Estimates, from a fitted model

# ML-estimated atomic volume [Å³]; ML-estimated Debye characteristic temperature [K]; ML-estimated shear modulus [GPa]
GdGaSi: 20, 354, 56
KSmMnSe3: 28, 193, 16.4
K3HoP2S8: 26, 219, 11.0
LiH5C3.8N0.2O2: 9.2, 369, 9.2
LaGa2Br2: 27, 208, 18.2
Dy2CuB4O10 [P21/c]: 9.5, 588, 81
La3IrO7: 14.3, 369, 57
ScH3Ru3O6: 9.2, 443, 57
Sm4MgCo0.1Ru0.9: 28, 186, 20.3
InAs2H6NO6: 10.8, 307, 15.4
ZnAgBr4O12: 15.5, 228, 13.8
PH3C3Cl2O [P-1]: 14.9, 199, 4.39
KCa2H7Ru [P63/mmc]: 12.7, 416, 28.9
Ag6H2Br2ClF: 18.5, 135, 8.7
O6H5NCl2: 11.8, 247, 6.6
TbMn6Sn4Si2: 16.8, 356, 58
RbNiH12Se3N4: 12.7, 252, 9.2
RbNaH12Se3N4: 13.5, 240, 7.5
cubic Cr6Pd7Rh16 [Fm-3m, #225]: 14.0, 400, 104
AuO5Sb2: 13.3, 341, 55
CuH2C2BrO: 13.6, 214, 7.6
hexagonal Br3EuK [P63/mmc, #194]: 36, 148, 8.6
CsZnBr3: 35, 120, 6.0
Ag2C3Sn2O6F3: 14.8, 205, 11.6